Machine-learning estimates for known or invented materials

Crystal, Symmetry, Method, Hole density of states mass [m_e]
Li2BaPH, Cmcm, ML-r2SCAN meta-GGA, 0.94
Mg30NiTiO32 (magnesium nickel titanium oxide), "P4/mmm, No. 123", ML-r2SCAN+U, 18.0
Li2FeO2 (lithium iron oxide), "C2/m, No. 12", ML-r2SCAN+U, 12.9
Sc2As2Se3S3, P1, ML-r2SCAN+rVV10, 1.56